Approximate values: calculated results with some random noise added.

With the approximate r2SCAN functional, the transition level above valence band (+5/+4) for the titanium-carbon pair (Ti_Al–C_O) in α-alumina (R-3c) (remark: C_O–Ti_Al(+5) may not be converged; C_O–Ti_Al(+4) may not be converged) works out to 0.2 eV.
The approximate r2SCAN value of the transition level above valence band (-1/-2) for the vacancy-carbon pair (V_B–C_B) in BN (boron nitride) (F-43m) is about 2.54 eV.
The approximate PBE0 transition level above valence band (+1/0) for the nitrogen-hafnium pair (N_O–Hf_Y) in bixbyite yttrium oxide is about 2.0 eV.
Here the transition level above valence band (+1/0) for the copper-gallium pair (Cu_i–Ga_Si) in α-quartz silica is given by approximate r2SCAN as about 1.7 eV.
Using approximate PBE0, we find that the transition level above valence band (-2/-4) for the hafnium-germanium pair (Hf_Al–Ge_Al) in α-alumina (R-3c) (remark: some electrons of Ge_Al–Hf_Al(-4) may be the host's own; Ge_Al–Hf_Al(-4) may not be converged; the host may rearrange around Ge_Al–Hf_Al(-4)) is about 8.75 eV.
Property: transition level above valence band (-1/-3); system: Ge on Al's site next to La on Al's site in α-Al2O3 (R-3c) (remark: some electrons of Ge_Al–La_Al(-3) may be the host's own); approximate r2SCAN value: 6.4 eV.
Our approximate r2SCAN estimate of the transition level above valence band (-1/-3) for Sc on Si's site next to interstitial O in 4H-SiC (P63mc) is 2.2 eV.
Q: What is the approximate PBE0 transition level above valence band (0/-1) for a hafnium substitutional on silicon (Hf_Si) in β-silicon nitride? A: 5.05 eV.
At the approximate PBE0 level, the transition level above valence band (0/-1) for the zirconium-aluminum pair (Zr_Si–Al_Si) in α-quartz silica is about 1.65 eV.
Property: transition level above valence band (+1/0); system: a single vacancy (V_Si) in c-silicon; approximate r2SCAN value: about 0.1 eV.
